Formula & Symmetry & System & Method & Remark & Result \\
\hline
CdSe/Cd0.25Mg0.75Se0.625Te0.375 on InP(110) & - & - & ML-HSE06 + spin-orbit coupling & this method failed a lab check & CBM of Cd$_{0.25}$Mg$_{0.75}$Se$_{0.625}$Te$_{0.375}$ relative to CdSe 1.02 eV \\
β-Al$_{0.25}$In$_{0.5}$Ga$_{1.25}$O$_{3}$/β-Al$_{0.25}$Ga$_{1.75}$O$_{3}$ (substrate: β-Al$_{1.25}$In$_{0.5}$Ga$_{0.25}$O$_{3}$(010)) & - & - & an ML model of a dielectric-dependent hybrid + spin-orbit coupling & this method failed a lab check & VBM of β-Al$_{0.25}$In$_{0.5}$Ga$_{1.25}$O$_{3}$ relative to β-Al$_{0.25}$Ga$_{1.75}$O$_{3}$ 0.10 eV \\
VPdAs & Pnma & (001) surface & ML-DFT-r2SCAN & - & surface energy per unit area 1.30 J/m² \\
two-layer Mg$_{2}$Al$_{2}$Se$_{5}$ slab & - & - & ML-r2SCAN+rVV10 & this method failed a lab check & W$_{sep}$ 0.239 J/m² \\
Ba6IrPt2 & R-3 & - & ML-DFT-r2SCAN & - & ħω_p 1.99 eV \\
Co$_{4}$InO$_{8}$ & Cm & - & ML-r2SCAN+U & - & m$_{h}$* 5.0 mₑ \\
amorphous Nb$_{47}$W$_{19}$Si$_{34}$ (2.085 g/cc) & - & - & ML-r2SCAN+rVV10 & a learned potential made the glass & energy of formation from the elements -0.13 eV atom⁻¹ \\
amorphous Zn70Mg28W2 oxynitride with 54% N & - & - & ML-r2SCAN+rVV10 & a learned potential made the glass & energy of formation from the elements -1.07 eV atom⁻¹ \\
ErMo6Se8 & R-3 & - & ML-DFT-r2SCAN & - & shear elastic modulus 37.7 GPa \\
monolayer GaTe on Pd(100) & - & - & ML-r2SCAN+rVV10 & - & unrelaxed work of adhesion 1.57 J/m² \\
InCr$_{5}$S$_{8}$ & C2/m & chlorine substitutional on chromium (ClCr) & ML-DFT-HSE06 & further charges may be stable & (0/−1) CTL above the VBM 1.06 eV \\
Ba$_{2}$La$_{2}$Bi$_{3}$ & I2$_{1}$3 & - & ML-DFT-HSE06 & - & predicted band gap 0.00 eV \\
TiGaBiO$_{4}$F$_{2}$ & P$\bar{1}$ & - & ML-evGW0 & - & predicted band gap 5.14 eV \\
ZnS$_{0.6875}$Te$_{0.3125}$/Si$_{0.75}$Ge$_{0.25}$ (substrate: Ge(110)) & - & - & ML-HSE06 + spin-orbit coupling & this method failed a lab check & CBM of Si$_{0.75}$Ge$_{0.25}$ relative to ZnS$_{0.6875}$Te$_{0.3125}$ -0.25 eV \\
EuTa2S6 & Pbcn & S migration by the interstitial mechanism, path: the easiest & ML-r2SCAN on a learned potential's paths & - & migration barrier 0.55 eV \\
BaB2Si & Pm & - & ML-DFT-r2SCAN & - & formation energy -0.31 eV atom⁻¹ \\
CuTl on amorphous ZrO2 & - & - & ML-DFT-r2SCAN & a learned potential made the glass; this method failed a lab check & metal gate effective work function 3.98 eV \\
Zn$_{3}$TeS$_{2}$ & C2 & tellurium antisite on the zinc site (TeZn), Δμ at the growth limit of lowest defect ΔH$_{f}$ & ML-r2SCAN with HSE06 band edges & further charges may be stable & formation energy with the Fermi level at midgap 2.45 eV \\
cubic YAg(100)/orthorhombic PdSe$_{2}$(001) junction & - & - & ML-r2SCAN+rVV10 & this method failed a lab check & ideal work of separation 3.47 J/m² \\
Cs$_{2}$PtC$_{18}$H$_{18}$Br$_{6}$ & P$\bar{3}$m1 & - & ML-DFT-r2SCAN & - & r2SCAN high-frequency relative permittivity 4.08 \\
In$_{5}$BiSe & P6/mmm & - & ML-r2SCAN+rVV10 & - & formation energy -0.10 eV atom⁻¹ \\
K$_{3}$Lu(AsO$_{4}$)$_{2}$ & P2$_{1}$/m & - & ML-DFT-HSE06 & - & electronic dielectric constant 2.71 \\
ZnSe0.0625Te0.9375/InAs0.4375P0.5625 on In0.1875Ga0.8125Sb(110) & - & - & ML-HSE06 + spin-orbit coupling & this method failed a lab check & VBM of ZnSe$_{0.0625}$Te$_{0.9375}$ relative to InAs$_{0.4375}$P$_{0.5625}$ -0.01 eV \\
BaNd2CoS5 & I4/mcm & (103) surface & ML-r2SCAN+rVV10 & - & surface energy per unit area 0.85 J/m² \\